These calculated values have been blurred a little, so none is exact

| compound | space group | case | functional | remark | result |
|---|---|---|---|---|---|
| cubic GaAs | - | Ga-on-As antisite paired with a Ga-on-As antisite (Ga_As–Ga_As) | approximate HSE06 | - | donor level (+/0) above E_v 0.6 eV |
| 4H-SiC | P63mc | vacant Si site paired with P replacing C (Va_Si–P_C) | approximate HSE06 | P_C–v_Si can rearrange into a lower defect | triple acceptor level (2−/3−) below E_c 0.78 eV |
| Ru | P63/mmc | Pd migration by the vacancy mechanism, hcp, on Ru's site, paired with a vacancy of Ru | approximate r²SCAN | - | energy barrier for three-dimensional migration 2.81 eV |
| Al2O3 | R-3c | interstitial W (W_i) diffusion, corundum, q=+2, unpaired electrons: 2 | approximate r²SCAN | 1 of the search's elastic bands or relaxations gave no result, which could hide a lower path | ΔE_m ([0 0 1] direction) 3.87 eV |
| zircon-type ZrSiO4 | - | P replacing Si paired with Al replacing Si (P_Si–Al_Si) | approximate HSE06 | - | transition level (0/2−) below E_c 0.26 eV |
| antiferrodistortive SrTiO3 | - | Na replacing Sr paired with Na replacing Sr (Na_Sr–Na_Sr) | approximate HSE06 | sensitive to the host's soft mode; the perfect host can distort, which the reference lacks; the host may rearrange around Na_Sr–Na_Sr(0) | binding energy E_b for (Na_Sr-Na_Sr)^{×} from Na_Sr′ + Na_Sr′ + 2 h⁺ (positive if bound) 0.6 eV |
| monoclinic ZrO2 | P21/c | Sr on Zr's site next to Ta on Zr's site | approximate HSE06 | the host may rearrange around Sr_Zr–Ta_Zr(+1); the host may rearrange around Sr_Zr(0) | binding energy E_b for (Sr_Zr-Ta_Zr)^{•} from Sr_Zr^{×} + Ta_Zr^{•} (positive if bound) 0.3 eV |
| ordered Hf0.5Zr0.5O2 | Pc | H at an interstitial site paired with Sr replacing Hf (H_i–Sr_Hf), atomically ordered alloy | approximate HSE06 | - | binding energy E_b for Fermi energy at mid-gap (positive if bound) 0.29 eV |
| c-Si | - | Zn on a lattice site paired with Ge on a lattice site (Zn_Si–Ge_Si) | approximate HSE06 | - | double acceptor level (−/2−) above E_v 0.51 eV |
| diamond-cubic Ge | - | S–vacancy pair (Va_Ge–S_Ge) | approximate HSE06 | - | binding energy E_b for (S_Ge-Va_Ge)′′ from S_Ge^{×} + Va_Ge′′ (positive if bound) 2.05 eV |
| beta-Si3N4 | - | O at an interstitial site paired with C replacing N (O_i–C_N) | approximate HSE06 | - | binding energy E_b for (C_N-O_i)^{×} from C_N^{×} + O_i^{×} (positive if bound) 2.54 eV |
| 2H-MoS2 | - | P replacing S paired with Nb replacing Mo (P_S–Nb_Mo) | approximate HSE06 | - | binding energy E_b for Fermi energy at the valence band edge (positive if bound) 0.02 eV |
| wurtzite ZnO | P63mc | Ga on Zn's site next to N on O's site | approximate HSE06 | - | binding energy E_b for (Ga_Zn-N_O)^{•} from Ga_Zn^{•} + N_O^{×} (positive if bound) 0.36 eV |
| InP | F-43m | interstitial Ni (Ni_i) diffusion, zinc-blende, q=0 | approximate r²SCAN | - | energy barrier for three-dimensional migration 0.77 eV |
| WS2 | P63/mmc | P migration by the interstitial mechanism, bulk 2H, charge -1 | approximate r²SCAN | - | migration energy for two-dimensional diffusion in the (0 0 1) plane 2.12 eV |
| In2O3 | Ia-3 | interstitial Ti (Ti_i) diffusion, bixbyite, q=+4 | approximate r²SCAN | In r2SCAN a form with the displaced host atom further from the guest, or the host further rearranged, lies up to 0.2 eV below the lowest compact form | energy barrier for three-dimensional migration 0.71 eV |